# Values estimated by a neural network for known or invented materials (not first-principles results)

We ran ML-r2SCAN + SOC on Sn2OF2 (C2/m, #12) and found that its conduction-band spin-splitting coefficient α is 0.0000 eV Å. When AlI3 (R-3, #148) is calculated with ML-r2SCAN+rVV10, the predicted dE_g/d ln V is 1.68 eV. We ran ML-DFT (r2SCAN) on Y3Nb13 (Amm2, #38) and found that its electronic density of states at the Fermi level N(E_F) is 1.31 per eV per atom. We ran ML-DFT (r2SCAN) on the (110) surface of Sn (Fm-3m) and found that its directionally averaged tensile surface stress is 0.46 N/m. When Tl2Mg2UTe6 (C2/m) is calculated with ML-r2SCAN+rVV10 shifted to the HSE06 gap, the birefringence at 589 nm is 0.52. When Sr2Sc2Mn15 (R-3m, #166) is calculated with ML-DFT (r2SCAN), the Poisson's ratio (μ) is 0.175. When an In0.4375Al0.5625As0.8125P0.1875/InxAl1−xP (x = 0.3125) heterostructure grown on GaAs(001) is calculated with ML-HSE06 + SOC, the predicted energy gap of In0.3125Al0.6875P is 2.09 eV. We ran ML-DFT (r2SCAN) on C11H11Cl3O6Se (Cc, #9) and found that its r2SCAN band gap without spin-orbit coupling is 3.29 eV. When Ca2CoNbO6 (Fm-3m, #225) (temperature: 300 K) is calculated with ML-r2SCAN+U, the lattice thermal conductivity is 6.4 W/m-K. We ran ML-DFT (r2SCAN) on Co4CuGa (Amm2) and found that its predicted SOC-corrected band gap is 0.00 eV. When Ca3Ni3PdO8 (P1, #1) is calculated with ML-r2SCAN+U, the Curie–Weiss temperature is -27 K. We ran ML-DFT (r2SCAN) on CaCuSn2 (Cmcm, #63) and found that its second-order elastic constant C33 is 104 GPa. When BaCeS3 (Pnma, #62) is calculated with ML-r2SCAN + SOC, the conduction-band spin-splitting coefficient α is 0.0000 eV Å. When AuOs4As3 (R3m, #160) is calculated with ML-r2SCAN+rVV10, the percentage of solar radiation absorbed by an opaque slab is 47.9 %. When Ho incorporated on the Bi sublattice (Ho_Bi) in Bi6HfO8(PO4)2 (C2, #5) (at the allowed chemical potentials that minimize its formation energy) is calculated with ML-r2SCAN with HSE06 band edges (remark: further charges may be stable), the defect formation energy ΔH_D,q (q = 0, E_F = E_V) is 0.50 eV. When interstitial Ti (Ti_i) in LaY3O6 (Ia-3, #206) is calculated with ML-r2SCAN, against HSE06's band edges, the trap depth of the deepest defect level, relative to the nearest band edge is 1.81 eV. When CeAgF5 (C2/c) is calculated with ML-r2SCAN+U shifted to the HSE06 gap, the birefringence at 589 nm is 0.35. We ran ML-DFT (r2SCAN) on Ag2TiGeO5 (P2_1, #4) and found that its highest Γ-point LO phonon wavenumber is 860 1/cm. When Mg5Zn5Te6Se4 (I4/mmm) is calculated with ML-r2SCAN+rVV10, the vibrational contribution to the free energy at 298 K is -38 meV per atom. We ran ML-DFT (PBEsol) on Sc8ZrN9 (I4/mmm, #139) and found that its Young's modulus of elasticity is 409 GPa. We ran ML-DFT (r2SCAN) on ScNb2O2N3 (Cmcm, #63) and found that its Young's modulus of elasticity is 230 GPa. When RbNTeO3F4 (P-1, #2) (temperature: 300 K) is calculated with ML-DFT (r2SCAN), the heat-capacity-weighted phonon–phonon linewidth in per cent of frequency is 7.90. We ran ML-DFT (r2SCAN) on SP2 (Pna2_1, #33) (temperature: 300 K) and found that its four-phonon percentage of the total scattering rate of heat-carrying phonons is 12.5. We ran ML-DFT (r2SCAN) on Ni19Sb34Te10Se9 (P-1, #2) and found that its bulk modulus B is 59 GPa.